Estimated by a model fitted to DFT

α-Ti₃SiC₂(0001)/C15 ZrW₂(111) interface by estimated r2SCAN+rVV10 → W_sep 5.5 J m-2
Sr(111) coating on VC(001) by estimated r2SCAN+rVV10 (remark: this method has passed no lab check, and failed one on pairs that react) → W_sep 1.7 J m-2
Fm-3m LaBi(100) on Pnma NiSi(001) by estimated r2SCAN+rVV10 → W_sep 1.6 J m-2
Pbam Ru5Si3(100) on P4/mmm PdHg(101) by estimated r2SCAN+rVV10 → W_sep 2.8 J m-2
cubic Mo₃Si(110)/cubic BAs(110) interface by estimated r2SCAN+rVV10 (remark: this method failed a lab check: work of separation) → W_sep 3.3 J m-2
trigonal CaCd₂P₂(0001)/rhombohedral TlSbTe₂(0001) interface by estimated r2SCAN+rVV10 → W_sep 0.4 J m-2
orthorhombic V₆Si₅(110)/cubic BeS(110) interface by estimated r2SCAN+rVV10 (remark: this method failed a lab check: work of separation) → W_sep 1 J m-2
cubic Ir(100)/spinel ZnAl₂S₄(100) interface by estimated r2SCAN+rVV10 (remark: this method failed a lab check: work of separation) → W_sep 2.6 J m-2
P63mc MoN(10-11) on P42/mnm TaO2(101) by estimated r2SCAN+rVV10 → W_sep 2.8 J m-2
trigonal MgBe₂N₂(10-11)/rock-salt MgO(100) interface by estimated r2SCAN+rVV10 → W_sep 1.7 J m-2
hexagonal Hf₂S(10-10)/cubic V₃Sb(111) interface by estimated r2SCAN+rVV10 → W_sep 3.2 J m-2
P-3m1 Cs2PtC2(11-20) on P63mc ZnO(10-10) by estimated r2SCAN+rVV10 → W_sep 1 J m-2
bcc W(100)/tetragonal SrGa₄(103) interface by estimated r2SCAN+rVV10 → W_sep 3.3 J m-2
C15 YNi₂(110)/tetragonal Nb₃B₂(100) interface by estimated r2SCAN+rVV10 → W_sep 4.4 J m-2
tetragonal Sn(101)/MAX-phase Zr₂InN(10-10) interface by estimated r2SCAN+rVV10 → W_sep 1.7 J m-2
tetragonal NbAs(001)/tetragonal AlInAs₂(112) [zincblende (110)] interface by estimated r2SCAN+rVV10 (remark: this method failed a lab check: work of separation) → W_sep 2.5 J m-2